Formula	Symmetry	Theory	Predicted band gap E$_{g}$ [eV]
Fe$_{8}$Si$_{9}$Mo$_{36}$Rh$_{4}$Au	P4/mmm, no. 123	ML-r²SCAN	0.0